Compound & Space group & System & Method & Surface energy [J/m2] \\
\hline
Sr$_2$Pd$_3$Ag & P6$_3$/mmc & (10$\bar{1}$4) facet & ML-r2SCAN & 0.9 \\
yttrium mononitride & P6$_3$/mmc & (21$\bar{3}$0) facet & ML-r2SCAN & 1.4 \\
Rb$_4$ZnBr$_6$ & R$\bar{3}$c & (0001) facet & ML-r2SCAN+U+rVV10 & 0.2 \\
Na$_{16}$Hg$_7$CrF$_{32}$ & P4/mmm & (110) facet & ML-r2SCAN & 0.3 \\
MnSiOsS3 & P-31m & (0001) surface & ML-r2SCAN+rVV10 & 0.2 \\
Hf$_3$O$_2$S$_4$ & C2/m & (10$\bar{1}$) facet & ML-r2SCAN+rVV10 & 0.6 \\
LiYO$_2$ & P2$_1$/c & (121) facet & ML-r2SCAN & 1.0 \\
Pd4CaSn & Pnma & (001) surface & ML-r2SCAN & 1.1 \\